These calculated values have been blurred a little, so none is exact.

In approximate hybrid DFT (HSE06), the pair binding energy (Fermi level at the host's own trapped hole's level, positive means attraction) associated with a Hf_{Y}-V_{O} pair in cubic yttrium oxide is -0.49 eV.
At the approximate DFT (r2SCAN) level, the lowest site segregation energy ΔE_seg for S-doped Ir at 650 K is about -2.03 eV.
The approximate HSE06 + SOC prediction for the hole barrier from In0.75Al0.25Sb into In0.75Ga0.25Sb of the junction between InAlSb (In fraction 0.75) and InGaSb (In fraction 0.75), strained to InSb (001) (remark: a layer has next to no gap) is about -0.1 eV.
The approximate hybrid DFT (HSE06) functional places the metastable double acceptor level (-1/-2) above Ev for Al on Hf's site next to Sr on Hf's site in HfO2 (Pca21) (remark: the host may rearrange around Al_Hf–Sr_Hf(-1)) at 2.0 eV.
In the approximate DFT (r2SCAN) description of Br_{i} diffusion in α-quartz germanium dioxide (q = -1), the 3D migration energy Em (upper bound) is about 0.8 eV.
The approximate r2SCAN+rVV10 number for the work of separation per unit area of F-43m SiGe(110) on Fm-3m PbSe(110) is 0.7 J/m^2.
Turning to a Sr_{La}-V_{O} pair in hexagonal lanthanum oxide, the approximate DFT (r2SCAN) lowest obtained energy ΔE_min at 4.64 Å defect spacing and charge +1, measured from the closest-pair configuration amounts to 0.1 eV.
The approximate r2SCAN+rVV10 with HSE06 band edges number for the Schottky barrier height for electrons of the ScB2 (11-20)/SrMoO4 (001) contact (remark: this method failed a lab check: a barrier's change between two metals on one substrate) is about 0.48 eV.
The approximate r2SCAN (VASP, unrelaxed, k points: 2) result for the shift in the Schottky barrier for electrons of B for Ge in the film (site 5, with 5 Ti and 3 Ge as neighbours) at a contact of amorphous Ti0.50Ge0.50 on Ge, sample 3 is 0.0 eV.
Approximate DFT (r2SCAN) | the point defect V_{Si} in zincblende Si0.5Ge0.5 (ordered mixed crystal) | donor level (+1/0) above Ev | about -0.44 eV
The approximate hybrid DFT (HSE06) data give the pair binding energy (Fermi level at the host's own trapped hole's level, positive means attraction) for a Ca_{Hf}-Nb_{Hf} pair in m-hafnium oxide (remark: the host may rearrange around Ca_Hf–Nb_Hf(+1); the host may rearrange around Ca_Hf(0)) as 0.03 eV.
The predicted pair binding energy (EF at the CBM, positive means attraction) for C on O's site next to Ta on Zr's site in monoclinic ZrO2 (P21/c), using approximate hybrid DFT (HSE06), is about 0.1 eV.
Question: For a Cl_{S}-P_{S} pair in molybdenite (molybdenum disulfide) (P63/mmc), what is the pair binding energy (neutral defects, positive means attraction) in approximate hybrid DFT (HSE06)? Answer: about 0.92 eV.
We consider SiO2 (001) [P43212] grown on YCuS2 (101), for which the approximate r2SCAN+rVV10 with HSE06 band edges electron barrier from YCuS2 into SiO2 is about 1.19 eV.
Evaluating the E_mig within the (1 0 0) plane for Al migration by the interstitial mechanism in HfO2 (P21/c, monoclinic, charge +3) with approximate hybrid DFT (HSE06) gives 2.19 eV.
We report the approximate hybrid DFT (HSE06) partition energy E_part (in In0.25Ga0.75As − in GaAs) for Sc_Ga or Sc_In at the In0.25Ga0.75As/GaAs(001) interface (1.56×10¹⁴ atoms/cm²) as about -0.3 eV.
